Crystal  Space group  Case  Theory  Remark  Result
TiVN2  P4/mmm  -  ML-DFT (r2SCAN)  -  plasma frequency 4.0 eV
TlBiTiSnO6  R3m  -  ML-DFT (r2SCAN)  -  ε<sub>∞</sub> (r2SCAN) 6.0
Sb3Au on amorphous HfO2 with 7 O/nm² between them  -  -  ML-DFT (r2SCAN)  a learned potential made the glass  work of separation with slabs frozen at the interface geometry 2.5 J/m^2
Sb<sub>2</sub>MnGeS<sub>6</sub>  R3, rhombohedral  -  ML-DFT (r2SCAN)  -  hole effective mass m<sub>h</sub>* 1.4 m0
P6/mmm YSi2(10-11) on I4/mmm Ba4As2O(101)  -  -  ML-r²SCAN+rVV10 with HSE06 band edges  this method failed a lab check  electron Schottky barrier 0.5 eV
Pb<sub>3</sub>Ti/a-ZrO<sub>2</sub> interface, with 7 O/nm² at the interface  -  -  ML-DFT (r2SCAN)  a learned potential made the glass  work of separation with slabs frozen at the interface geometry 3.2 J/m^2
junction between InP and CdSe<sub>0.375</sub>S<sub>0.625</sub>, pseudomorphic on InP(001)  -  -  ML-HSE06 with spin–orbit coupling  this method failed a lab check  CBM of CdS<sub>0.625</sub>Se<sub>0.375</sub> relative to InP -0.3 eV
tantalum  P6<sub>3</sub>/mmc, hexagonal  isolated W solute atom  ML-DFT (r2SCAN)  -  heat of solution ΔH<sub>sol</sub> from the pure element 0.0 eV
R-3m KLaO2(0001) on I-4 Cu2ZnSnS4(001), fit 3  -  -  ML-r²SCAN+rVV10  this method failed a lab check  interfacial work of separation 0.6 J/m^2
Ca<sub>3</sub>ScAgBi<sub>3</sub>Mo<sub>2</sub>O<sub>17</sub>  P1, triclinic  -  ML-DFT (r2SCAN)  -  average electron effective mass 3 m0
W (100) [Im-3m]/ZnF<sub>2</sub> (110) [P4<sub>2</sub>/mnm] interface  -  -  ML-r²SCAN+rVV10 with HSE06 band edges  this method failed a lab check  electron Schottky barrier 1.3 eV
Li<sub>3</sub>BiO<sub>3</sub>  P-1, triclinic  (011) surface  ML-DFT (r2SCAN)  -  ionization potential (IP) 4.9 eV